According to ML-r2SCAN, Na₂Li₃Cr₅O₁₀ (R-3m, no. 166) (temperature: 300 K) has a phonon thermal conductivity of the isotopically pure crystal of 15 W/mK.
At the ML-r2SCAN level, CsLi₃S₂ (P-3m1, no. 164) (temperature: 300) shows a κL (avg., isotopically pure, 300 K, r2SCAN-BTE) of 2.4 W/mK.
At the ML-r2SCAN+rVV10 level, ScBeAlS₄ (C2, no. 5) shows a κL (avg., isotopically pure, 300 K, r2SCAN-BTE) of 9 W/mK.
At the ML-r2SCAN level, YBiV₂O₈ (I-4, no. 82) (temperature: 300 K) shows a phonon thermal conductivity of the isotopically pure crystal of 2.4 W/mK.
At the ML-r2SCAN level, Zn4MnS5 (Cm) (temperature: 300) shows a κL (avg., isotopically pure, 300 K, r2SCAN-BTE) of 23 W/mK.
At the ML-r2SCAN level, SrCa₃Ge₂ (Pmc2₁, no. 26) (temperature: 300 K) shows a phonon thermal conductivity of the isotopically pure crystal of 1.4 W/mK.
At the ML-r2SCAN level, BaPtV₂O₈ (P-3, no. 147) (temperature: 300 K) shows a phonon thermal conductivity of the isotopically pure crystal of 2.2 W/mK.
At the ML-r2SCAN level, Be₈GeSn₂As₂Se₇ (Pmm2, no. 25) shows a κL (avg., isotopically pure, 300 K, r2SCAN-BTE) of 30 W/mK.
At the ML-r2SCAN+rVV10 level, Rb₂Ge₂S₅ (C2/c, no. 15) (temperature: 300 K) shows a phonon thermal conductivity of the isotopically pure crystal of 0.5 W/mK.
At the ML-r2SCAN level, Li₄RhNbO₆ (C2, no. 5) (temperature: 300 K) shows a phonon thermal conductivity of the isotopically pure crystal of 2.9 W/mK.
According to ML-r2SCAN, SrTi₄O₉ (C2/m, no. 12) has a κL (avg., isotopically pure, 300 K, r2SCAN-BTE) of 2.5 W/mK.
According to ML-r2SCAN, Lu₂Si₃O₃N₄ (P-42₁m, no. 113) has a κL (avg., isotopically pure, 300 K, r2SCAN-BTE) of 4 W/mK.